Output of a DFT surrogate for materials that may not exist (not calculations):

| formula | functional | remark | Young's modulus [GPa] |
|---|---|---|---|
| Fe20P38B42 glass | ML-DFT-r2SCAN | a learned potential made the glass; the modulus is about 15% above a fully relaxed glass's | 152 |
| 41.9B2O3-52.9SiO2-5.1P2O5 glass (mol%) | ML-r²SCAN+rVV10 | a learned potential made the glass | 36.7 |
| 49.5La2O3-25.7Al2O3-16.5TiO2-8.3Nb2O5 glass (mol%) | ML-r²SCAN+rVV10 | a learned potential made the glass | 90 |
| 58.2SnO2-18SiO2-18ZnO-5.8Ga2O3 glass (mol%) | ML-r²SCAN+rVV10 | a learned potential made the glass | 110 |
| 68.2SnO2-13.6Ga2O3-18.2ZnO glass (mol%) | ML-r²SCAN+rVV10 | a learned potential made the glass | 125 |
| Hf0.84Lu0.16O0.475N0.964 glass | ML-r²SCAN+rVV10 | a learned potential made the glass | 160 |
| amorphous Al44B31Ge21Ti4 oxide | ML-r²SCAN+rVV10 | a learned potential made the glass | 86 |
| amorphous Ti37Sb23Se27Te13 | ML-r²SCAN+rVV10 | a learned potential made the glass | 47.5 |
| 36.3SiO2-31.9ZrO2-22HfO2-9.9La2O3 glass (mol%) | ML-r²SCAN+rVV10 | a learned potential made the glass | 99 |
| Si0.65Ba0.22La0.13O1.401N0.209 glass | ML-r²SCAN+rVV10 | a learned potential made the glass | 70 |
| As49Ge19Te15Se17 glass | ML-r²SCAN+rVV10 | a learned potential made the glass | 25.7 |
| amorphous Zn20Si36Se44 | ML-r²SCAN+rVV10 | a learned potential made the glass | 43.7 |